Calculated results with some random noise added

Within approximate HSE06 hybrid DFT, the $\mathrm{Sn_{Hf}}$–$\mathrm{Sn_{Hf}}$ pair in baddeleyite-type hafnia (remark: some electrons of Sn_Hf–Sn_Hf(-4) may be the host's own; the host may rearrange around Sn_Hf–Sn_Hf(-4)) is found to have an association energy (isolated defects minus complex) for $\mathrm{Sn_{Hf}}$ (q = -2) + $\mathrm{Sn_{Hf}}$ (q = -2) ⇌ ($\mathrm{Sn_{Hf}}$-$\mathrm{Sn_{Hf}}$) (q = -4) of -0.2 eV.
Within approximate HSE06 hybrid DFT, the $\mathrm{Si_{Al}}$–$\mathrm{Si_{Al}}$ pair in theta-aluminum oxide (C2/m) is found to have an association energy (isolated defects minus complex) for $\mathrm{Si_{Al}}$ (q = +1) + $\mathrm{Si_{Al}}$ (q = +1) ⇌ ($\mathrm{Si_{Al}}$-$\mathrm{Si_{Al}}$) (q = +2) of -0.97 eV.
The $\mathrm{V_{C}}$–$\mathrm{B_{C}}$ pair in 3C-silicon carbide (F$\bar{4}$3m) was studied in approximate HSE06 hybrid DFT, where its association energy (isolated defects minus complex) for $\mathrm{B_{C}}$ (q = -1) + $\mathrm{V_{C}}$ (q = +1) ⇌ ($\mathrm{B_{C}}$-$\mathrm{V_{C}}$) (q = 0) equals 1.01 eV.